These calculated values have been blurred a little, so none is exact

When a pair made of Al at a substitutional site and Au at a substitutional site in diamond cubic Si is calculated with approximate DFT-HSE06, the pairing energy for (Al_{Si}–Au_{Si})^{2-} formed from Al_{Si}^{-} + Au_{Si}^{-} (positive if bound) is -0.11 eV.
When a pair made of a substitutional Si impurity at the Ga site and a substitutional Si impurity at the Ga site in zinc-blende GaP is calculated with approximate DFT-HSE06, the pairing energy for (Si_{Ga}–Si_{Ga})^{2+} formed from Si_{Ga}^{+} + Si_{Ga}^{+} (positive if bound) is -0.47 eV.
We ran approximate DFT-HSE06 on a pair made of a substitutional F impurity at the O site and an O-site vacancy in alpha-Al2O3 (remark: F_O–v_O(-2) has rearranged away from the named sites) and found that its pairing energy for (F_{O}–V_{O})^{2-} formed from F_{O}^{-} + V_{O}^{-} (positive if bound) is 1.1 eV.
When a pair made of a substitutional Sc impurity at the Hf site and an interstitial Cu atom in monoclinic HfO2 in P21/c is calculated with approximate DFT-HSE06, the pairing energy for (Sc_{Hf}–Cu_{i})^{0} formed from Sc_{Hf}^{-} + Cu_{i}^{+} (positive if bound) is 0.36 eV.